Surrogate-model predictions

ML-estimated HSE06 run on InGaAs2 in P-4m2, Se migration by the interstitial mechanism, ordered zinc-blende, charge -2 finished: migration barrier = 0.89 eV
surrogate r²SCAN run on tetragonal tin monoxide, Si_i diffusion, 2+ charge state finished: migration barrier = 1.11 eV
surrogate r²SCAN run on Si3N4 in P63/m, Hf migration by the interstitial mechanism, β-phase, charge +4 finished: migration barrier = 0.66 eV
estimated r²SCAN run on fluorite-type calcium fluoride, Au_i diffusion, 1- charge state finished: migration barrier = 1.01 eV
ML-HSE06 run on rhombohedral lithium tantalate, Co_i diffusion, neutral charge state finished: migration barrier = 0.82 eV
ML-r²SCAN run on bixbyite indium oxide, vacancy-mediated N diffusion on the O sublattice, 1- charge state finished: migration barrier = 2.38 eV
surrogate r²SCAN run on TaC in Fm-3m, F migration by the interstitial mechanism, rock-salt finished: migration barrier = 1.15 eV
ML-estimated r²SCAN run on zincblende indium phosphide, Pt_i diffusion, 2+ charge state finished: migration barrier = 1.05 eV
ML-estimated r²SCAN run on SnO2 in P42/mnm, N migration by the interstitial mechanism, rutile, charge -1 finished: migration barrier = 1.52 eV
surrogate r²SCAN run on diamond-cubic germanium, Ni_i diffusion, 2+ charge state finished: migration barrier = 0.38 eV
ML-HSE06 run on orthorhombic yttrium fluoride, Sb_i diffusion, 1+ charge state finished: migration barrier = 0.87 eV
estimated r²SCAN run on 4H-silicon carbide, Mn_i diffusion, 1- charge state finished: migration barrier = 2.39 eV
ML-r²SCAN run on monoclinic zirconia, Al_i diffusion, 3+ charge state finished: migration barrier = 2.22 eV
ML-estimated HSE06 run on zincblende boron arsenide, Pd_i diffusion, neutral charge state finished: migration barrier = 1.12 eV
ML-predicted r²SCAN run on ZnTe in F-43m, vanadium migration by the interstitial mechanism, zinc-blende, charge +2 finished: migration barrier = 1.28 eV
ML-predicted r²SCAN run on HfO2 in P21/c, C migration by the vacancy mechanism, monoclinic, on Hf's site, paired with a vacancy of Hf, charge -4 finished: migration barrier = 3.79 eV
estimated r²SCAN run on fcc rhodium, vacancy-mediated Au diffusion on the Rh sublattice finished: migration barrier = 1.82 eV
estimated r²SCAN run on diamond-cubic carbon, Be_i diffusion, 2+ charge state finished: migration barrier = 1.21 eV
estimated r²SCAN run on diamond-cubic silicon, vacancy-mediated Se diffusion on the Si sublattice, 1- charge state finished: migration barrier = 1.67 eV
ML-predicted r²SCAN run on α-quartz silica, vacancy-mediated P diffusion on the O sublattice, 3+ charge state finished: migration barrier = 3.47 eV
ML-r²SCAN run on wurtzite zinc oxide, Br_i diffusion, 3+ charge state finished: migration barrier = 0.95 eV
ML-HSE06 run on corundum alumina, vacancy-mediated Sr diffusion on the Al sublattice, 4- charge state finished: migration barrier = 2.65 eV
surrogate HSE06 run on α-quartz germanium dioxide, N_i diffusion, 3- charge state finished: migration barrier = 1.6 eV
ML-r²SCAN run on zincblende zinc selenide, C_i diffusion, 2+ charge state finished: migration barrier = 0.88 eV